Approximate values from a learned model for known or invented materials (not calculations).

LaAg4Sn (F-43m, cubic)
functional: ML-r2SCAN meta-GGA
formation enthalpy: -0.24 eV per atom